Machine-learned estimates follow: all values approximate what the named method would give, and none is a calculation or measurement. Some random noise has been added.

Property: relaxed separation energy per unit area; system: a film of Au(111) on O-terminated delafossite-structured PtCoO2(0001) with O at an areal density of 6.3 nm^-2 at the interface (remark: this method has passed no lab check, and failed one on pairs that react); estimated r2SCAN+rVV10 value: 0.8 J/m2.
Here the binding energy E_b (isolated defects minus complex) for neutral pair from neutral constituents for Cd on Si's site next to Fe on Si's site in zinc-blende SiGe (F-43m, an ordered alloy) is given by estimated HSE06 as about 0.5 eV.
For the CuS2 (relaxed from COD 9000742)/Si(001) heterointerface hosting an extra Pt atom between lattice sites (remark: an idealized interface), estimated r2SCAN gives the energy of segregation (dopant at the optimal interface site minus dopant in the semiconductor) as -1.24 eV.
Density functional theory with estimated r2SCAN+rVV10 puts the relaxed work of adhesion for a film of Cd(0001) on HfO2(110) (polar orthorhombic hafnia type) with 1.2e15 C atoms per square centimetre at the interface (remark: this method failed a lab check: a work of adhesion's change between two substrates) at 0.7 J/m2.
Question: For the Pt(i)-Sb(Si) complex in diamond cubic elemental silicon (Fd-3m, no. 227), what is the binding energy (positive if they attract) (between neutral defects) in estimated HSE06? Answer: about 0.3 eV.
For a single CIn3V defect in α-germanium, the estimated HSE06 cluster binding energy (isolated neutral vacancy and dopants minus the neutral cluster) is 3.4 eV.
The estimated r2SCAN number for the bulk-to-interface segregation energy of the N interstitial at the interface between Ni3Sb and Si(111) (remark: an idealized interface) is -1.12 eV.
